Machine-learning estimates, not calculations

A Fe_Hf substitution next to a Sr atom occupying a Hf site in monoclinic HfO2 (space group P21/c) was studied in ML-estimated HSE06, where its neutral-state association energy equals 0.97 eV.

Within ML-predicted HSE06, the first-neighbour pair formed by a single Mo atom replacing Al and a single F atom replacing O in α-Al2O3 is found to have a charge-conserving binding energy for F_O(-1) + Mo_Al(-1) → F_O–Mo_Al(-2) of 2.2 eV.

The +3 state of Al(i) in SrTiO3 (tetragonal) was studied in ML-r2SCAN, where its migration barrier equals 0.81 eV.

Ti on O's site next to interstitial Be in rutile TiO2 (space group P42/mnm) was studied in estimated HSE06 (remark: shallow levels aren't counted), where its distance of the +1/-1 level below the conduction band equals 0 eV.

Within ML-estimated HSE06, the Si_Mo-Te_S pair in bulk 2H-MoS2 is found to have a complex binding energy for total charge -2 of 0.25 eV.

Within ML-predicted DFT-HSE06, the complex formed by Ni at an interstitial site and vanadium at an interstitial site in Si is found to have a pair binding energy (Ni(i)^{0} + vanadium(i)^{+2} ⇌ (Ni(i)–vanadium(i))^{+2}, positive if bound) of 0.19 eV.

Within estimated HSE06, Mn on the In sublattice and Mo on the In sublattice on neighbouring sites in bixbyite In2O3 (space group Ia-3) (remark: shallow levels aren't counted) is found to have a CBM-referenced depth of ε(+3/+2) of 0.93 eV.

Within estimated HSE06, the first-neighbour pair formed by an extra C atom between lattice sites and N at a site normally held by O in beta-Ga2O3 (space group C2/m) is found to have a binding energy (positive if they attract) (between neutral defects) of 2.13 eV.

Within ML-predicted HSE06, the Ca_In-Hf_Zn complex in crystalline InGaZnO4, with Ga and Zn ordered in rows is found to have a binding energy for all-neutral constituents of 3.26 eV.

Within ML-HSE06, the nearest-neighbour configuration of Au at a site normally held by Si and the Sn_Si substitutional defect in 4H-SiC is found to have a binding energy (positive if they attract) (between neutral defects) of 0.02 eV.

A vacancy of Si next to interstitial N in alpha-quartz SiO2 was studied in estimated HSE06, where its energy gain upon v_Si(0) + N_i(0) → v_Si–N_i(0) equals 4.11 eV.

C occupying one Al site paired with the V_N defect at nearest-neighbour distance in wurtzite AlN was studied in surrogate HSE06 (remark: shallow levels aren't counted), where its depth of the 0/-1 level below the CBM equals 1.26 eV.

The C_O-V_O pair, q = -2 in ZnO (wurtzite) was studied in ML-predicted HSE06, where its kinetic barrier to long-range diffusion equals 2.81 eV.

Within ML-predicted HSE06, the Na_Ga-Sc_In pair in In0.5Ga0.5As, with In and Ga in alternate (001) planes (the real alloy is mostly random) (remark: shallow levels aren't counted) is found to have an energy of the -1/-2 transition above the valence band top of 0.25 eV.

The -1 state of Sb atom at an interstitial site in Si3N4 (β-phase) was studied in ML-predicted r2SCAN, where its migration barrier equals 0.33 eV.

The As_P-Mg_Ga pair in zinc-blende GaP (space group F-43m) was studied in ML-estimated HSE06, where its binding energy (positive if they attract) (between neutral defects) equals 0.14 eV.

Interstitially diffusing Ru, q = +1 in CdTe (space group F-43m) (zinc-blende) was studied in surrogate HSE06, where its hopping barrier for long-range diffusion equals 0.68 eV.

A nearest-neighbor pair of interstitial Na and substitutional La on the W sublattice in 2H-WS2 (space group P63/mmc) was studied in ML-predicted HSE06, where its neutral-state association energy equals 1.87 eV.

The Sn_Ga-Li_i complex in zinc-blende GaAs (space group F-43m) was studied in surrogate HSE06 (remark: shallow levels aren't counted), where its +2/0 thermodynamic level (from VBM) equals 1.21 eV.

Within estimated HSE06, one Sb atom in place of a host Y atom directly beside Al at a site normally held by Y in cubic Y2O3 (space group Ia-3) is found to have a fixed-charge binding energy for Al_Y(0) + Sb_Y(+2) → Al_Y–Sb_Y(+2) of 0.55 eV.

Within ML-r2SCAN, substitutional As on the C sublattice diffusing with a C vacancy in the -1 charge state in diamond is found to have a hopping barrier for long-range diffusion of 8.46 eV.

Migration of interstitial Cd in GaN (space group P63mc) (wurtzite, charge 0) was studied in ML-predicted HSE06, where its hopping barrier for long-range diffusion equals 0.89 eV.

Within ML-HSE06, the nearest-neighbour pair of one Cu atom in an interstitial position and one W atom in place of a host Zr atom in monoclinic ZrO2 is found to have a binding energy of the complex formed via W_Zr(+2) + Cu_i(+2) → W_Zr–Cu_i(+4) of -0.53 eV.

Within ML-r2SCAN, the +3 state of Br_O + V_O complex in GeO2 (space group P3121) (α-quartz) is found to have a diffusion barrier of 2.74 eV.